Machine-learning estimates, not calculations

Formula; Symmetry; Case; Method; Remark; (4−/5−) thermodynamic transition level above the valence band edge [eV]
polar orthorhombic HfO2; Pca21, orthorhombic; sulfur substituting for oxygen complexed with tantalum substituting for hafnium; ML-HSE06; shallow levels aren't counted; 5.71